# Surrogate-model predictions (not simulated directly)

1. Cu$_{2}$O(111) with a TiN(001) overlayer: ML-r2SCAN+rVV10 with HSE06 band edges n-type SBH 0.61 eV
2. orthorhombic LuNiGa$_{2}$ (Cmcm): ML-DFT (r2SCAN) shear modulus G 66 GPa
3. amorphous Si82Sc18 oxynitride with 40% N: ML-DFT (r2SCAN) (remark: a learned potential made the glass) energy of formation -2.21 eV/atom
4. In$_{0.125}$Ga$_{0.875}$As$_{0.9375}$P$_{0.0625}$/Zn$_{0.8125}$Mg$_{0.1875}$S$_{0.375}$Se$_{0.625}$ heterostructure, coherently strained to (001)-oriented AlAs$_{0.375}$Sb$_{0.625}$: ML-HSE06+SOC (remark: this method failed a lab check) conduction band discontinuity ΔE$_{c}$ (positive if higher in the second layer) 0.55 eV
5. monoclinic Y$_{2}$Sc$_{2}$Si$_{5}$TeO$_{15}$ (Pc): ML-DFT (r2SCAN) electron band mass 8.7 m0
6. tetragonal Ca$_{20}$SnSb$_{3}$Au$_{8}$ (P4mm): ML-DFT (r2SCAN) bulk modulus B 39.1 GPa
7. orthorhombic K$_{2}$Zn$_{2}$ZrS$_{5}$ (Cmc2$_{1}$), zirconium vacancy migration, ion charge: 1, path: the easiest: ML-r2SCAN on a learned potential's paths diffusion energy barrier 1.44 eV
8. hexagonal K$_{2}$MgCaSb$_{2}$ (P$\bar{6}$m2): ML-r2SCAN+rVV10 bulk modulus B 25.0 GPa
9. monoclinic B$_{8}$P$_{3}$Ir$_{4}$RuO$_{24}$ (C2): ML-evGW0 estimated VBM–CBM gap 3.05 eV
10. monoclinic Hg$_{2}$V$_{3}$Cl$_{8}$ (C2/m): ML-r2SCAN+U+rVV10 estimated VBM–CBM gap 0.00 eV
11. Ta$_{2}$Ni/CdS(0001): ML-DFT (r2SCAN) interfacial energy σ 0.15 J m-2
12. amorphous 85ZrO$_{2}$–8.3HfO$_{2}$–3.6La$_{2}$O$_{3}$–3.1BaO (mol%): ML-r2SCAN+rVV10 (remark: a learned potential made the glass) formation energy E$_{f}$ -3.68 eV/atom